Estimates, from a fitted model

Columns: ML-estimated Debye temperature [K]; ML-estimated thermal conductivity [W m⁻¹ K⁻¹]; ML-estimated Young's modulus [GPa]; ML-estimated formation enthalpy [eV/atom]; ML-estimated atomic volume Ω [Å³]
Fe3 Ge2 S6, 303 2.56 75 -0.51 18.5
Pd0.07Cu0.93 (Fm-3m, no. 225), 334 225 140 -0.03 12.0
ErRu2Br9, 132 0.77 20 -0.99 29
Ag1 Ba1 Se3 Sm1, 208 0.92 64 -1.74 27
YbSe2Ge2, 219 3.78 68 -0.94 23
TiBeBr2Cl4, 161 1.34 16 -1.58 27
Ga2 Ir2 O7, 452 9.9 240 -1.44 10.3
EuCo1.11Ni0.89As2, 240 11.1 100 -0.72 17.3
Ho10.29RuAl2.71 (P63/mmc, no. 194), 221 1.15 80 -0.33 26
Cl2 O1 Sb2 Sr2 V2, 223 1.57 71 -1.73 22
Pt1 S1 V1, 290 2.64 140 -0.72 15.1
La1 Pd2 Sn1, 194 9.3 66 -0.88 21
V16.2Ge31Mo0.8, 480 7.3 250 -0.19 14.9
PrSn12Pd4, 209 11.7 79 -0.46 23
Bi1 Ta3, 228 5.5 180 -0.01 19.1
Cd2 Sc1, 261 32.0 100 -0.32 21
Ca1 Ga2 Ir3, 317 19.2 210 -0.54 16.9
fluorine (P21/m, no. 11), 158 2.42 9 -0.24 15.1
Ge1.928Sn1.82Te4.64Ru0.4291Pb0.1839, 170 0.60 42 -0.26 29
LaSr0.8Ba0.2NiO4, 388 2.89 160 -2.70 13.3
Ge1 Sm4 Te3, 211 7.4 76 -1.56 30
AlH3NC, 415 5.0 32 -0.42 11.0
Cl1 Er1 O4 Se1, 287 2.61 64 -2.04 17.0
B2 P1 Ru2, 513 26.7 310 -0.44 10.7
Hg2SiO4, 227 2.37 69 -1.60 13.7
I4/mmm CsFe2Nb2, 210 7.7 61 0.10 23
Sc0.5Ni2Y2.5B2N2.9, 474 15.7 240 -1.27 12.1
Immm K2RhS2, 246 2.10 47 -1.00 24
Al5 As1 Te5, 229 2.40 50 -0.60 29
Ge4 La3 Pt4 (Immm, no. 71), 233 6.5 100 -1.04 21
Sr3Zn4Si3O13, 445 2.21 120 -2.83 13.1
As1 Mn1 Nb1, 359 10.3 200 -0.53 15.2